Crystal & Space group & Functional & Modulus of rigidity [GPa] \\
\hline
GeC₂O₆ & No. 153 & ML-r2SCAN meta-GGA & 27.0 \\
CaAg₂N₂ & No. 63 & ML-r²SCAN+rVV10 & 28.4 \\